α-Pt2Si(101) on a hexagonal Pt2Ge(10-10) substrate / ML-r2SCAN+rVV10 (remark: this method failed a lab check) / work of separation: 2.7 J/m²
Rb4 Sb1 Sn1 (I4_1/amd) / ML-r2SCAN meta-GGA / shear modulus: 6 GPa
Mg2TiAs6Pd12 (P4/mmm) / ML-r2SCAN meta-GGA / plasma frequency: 3.3 eV
Al5 Cu9 Si7 (P-6) / ML-r2SCAN meta-GGA / bulk modulus: 122 GPa
Br3 Fr2 I1 Pd1 (Amm2) / ML-r2SCAN+rVV10 / predicted band gap: 1.4 eV
Mg4 O2 Pt1 Se4 (R-3m), O–Se antisite pair, charge: 0 / ML-r2SCAN meta-GGA / energy to exchange two nearby atoms: 2.4 eV
Fe2Co2Ag9Pd3 (P-3m1) / ML-r2SCAN meta-GGA / plasma frequency: 5.5 eV
Rb2SrHfH6PdO9 (P3) / ML-r2SCAN meta-GGA / mean electron mass: 5 electron masses
film of ZrNi on SiGe(001) / ML-r2SCAN with HSE06 band edges (remark: this method failed a lab check) / electron barrier: 0.5 eV
Pm-3m HoMg(110) on Fm-3m CaO(100) / ML-r2SCAN+rVV10 with HSE06 band edges (remark: this method failed a lab check; 4f levels left out) / electron barrier: 0.8 eV
1L BiOBr supported on Ta2Se / ML-r2SCAN+rVV10 / unrelaxed work of separation: 0.3 J/m²
Hg solute in Cu at 750 K / ML-r2SCAN meta-GGA / free energy of segregation to grain boundaries: -0.5 eV